Within ML-r²SCAN+rVV10, BaCa7Sn16Ge4Pb4 in P-1, triclinic is found to have a shear modulus of 21.7 GPa.
BaSr7Ac7O8 in P-3, trigonal was studied in ML-r²SCAN+U, where its energy of formation equals -2.07 eV/atom.
In0.125Al0.875As/AlAs0.3125P0.6875 on GaAs(001) was studied in ML-HSE06 + SOC (remark: this method failed a lab check), where its hole barrier from the first layer into the second equals 0.36 eV.
the Al0.3125Ga0.6875As0.125P0.875/InxAl1−xP (x = 0.375) heterojunction on InP(001) was studied in ML-HSE06 + SOC (remark: this method failed a lab check), where its electron barrier from the first layer into the second equals 0.13 eV.
Within ML-HSE06 + SOC, the In0.75Ga0.25P0.8125Sb0.1875/InAs heterojunction on InP(001) (remark: this method failed a lab check) is found to have a hole barrier from the first layer into the second of -0.19 eV.
the Mo2C(111)/Nb(110) interface was studied in ML-r²SCAN+rVV10 (remark: this method failed a lab check), where its work of separation equals 4.32 J/m².
Within ML-DFT (r2SCAN), largely disordered CrZr in contact with amorphous HfO2 (remark: a learned potential made the glass) is found to have a unrelaxed work of separation of 3.95 J/m².
Within ML-hybrid DFT (HSE06), a (0001)-oriented surface of Sr7Mg2Sb2Te6 in P-3m1, trigonal (from the bulk band edges) is found to have an ionization energy of 4.46 eV.
Te_i in ordered ZnTe0.25Se0.75 in R3m, rhombohedral (defect formation energy minimized over growth conditions) was studied in ML-r²SCAN+rVV10 with HSE06 band edges (remark: further charges may be stable), where its formation energy with Fermi level in mid gap equals 2.87 eV.
Within ML-r²SCAN+rVV10, the Sb(01-12)/1L h-BN junction is found to have a unrelaxed work of separation of 0.29 J/m².
Within ML-RPBE, the (132) surface of ScIn2 in Cmmm is found to have an adsorption energy of N by RPBE of -1.32 eV.
SnAs2S6 in R3, rhombohedral was studied in ML-DFT (r2SCAN), where its electronic permittivity by r2SCAN equals 6.73.
Within ML-r²SCAN and r²SCAN+rVV10, ordered GaSb0.75P0.25 in I-42m, tetragonal is found to have an electronic permittivity of 13.7.
Within ML-r²SCAN+rVV10, monolayer ZrNCl on Ag(110) is found to have a unrelaxed work of separation of 0.47 J/m².
Within ML-DFT (r2SCAN), Cu2ZnSnS4 in Pmn21 is found to have a mean lattice thermal conductivity with one isotope of each element at 300 K by the Boltzmann equation in r2SCAN of 9.2 W/(m K).
Within ML-DFT (r2SCAN), Sc12Si5Ge5Se2 in Immm, orthorhombic is found to have a bulk modulus of 91 GPa.